Neural-network predictions for known or invented materials (not simulated directly):

Calculations on O<sub>18</sub>H<sub>18</sub>Bi<sub>2</sub>S<sub>2</sub> in No. 9 with ML-r²SCAN+rVV10 yield a hole mass parallel to the c-axis of 3.0 m0. With ML-DFT-r2SCAN, we obtain for strontium uranate (SrUO<sub>4</sub>) in No. 88 a hole mass parallel to the c-axis of 4.9 m0. Calculations on MgZrNi2Bi2 in I-42d with ML-DFT-r2SCAN yield a hole mass parallel to the c-axis of 0.34 m0. Calculations on beta-NaFeO2-type lithium thioindate with ML-r²SCAN+rVV10 yield a hole mass parallel to the c-axis of 1.59 m0. With ML-r²SCAN+rVV10, we obtain for CsRbSiO<sub>2</sub>S in No. 12 a hole mass parallel to the c-axis of 4.6 m0. With ML-DFT-r2SCAN, we obtain for CuMgS<sub>2</sub> in No. 14 a hole mass parallel to the c-axis of 1.42 m0. With ML-r²SCAN+U, we obtain for Li<sub>2</sub>Zn<sub>5</sub>Si<sub>5</sub>O<sub>16</sub> in No. 1 a hole mass parallel to the c-axis of 5.1 m0. Calculations on K2ClF7 in C2/c with ML-DFT-r2SCAN yield a hole mass parallel to the c-axis of 12.6 m0. With ML-DFT-r2SCAN, we obtain for YKSeS in No. 166 a hole mass parallel to the c-axis of 4.8 m0. With ML-r²SCAN+rVV10, we obtain for Cs<sub>2</sub>SbH in No. 107 a hole mass parallel to the c-axis of 3.1 m0. With ML-DFT-r2SCAN, we obtain for Na<sub>3</sub>VO<sub>3</sub>Te in No. 161 a hole mass parallel to the c-axis of 3.8 m0. Calculations on CrPaGe2O8 in I-4m2 with ML-r²SCAN+U yield a hole mass parallel to the c-axis of 5.5 m0.